Estimated by a model fitted to DFT

- Ti (0001) coating on MgCO₃ (101̄4) (calcite structure): ML-estimated r2SCAN+rVV10 (remark: this method failed a lab check: a work of adhesion's change between two substrates) work of separation 1.6 J/m²
- AgMg(110) on NbC(001) (rock salt structure): ML-estimated r2SCAN+rVV10 (remark: this method has passed no lab check, and failed one on pairs that react) work of separation 1.58 J/m²